Estimates, from a fitted model

# ML-estimated room-temperature resistivity [μΩ-cm]; ML-estimated heat of formation [eV atom⁻¹]
GdHg2 is 65 -0.53
Ni4Pd is 6.2 -0.03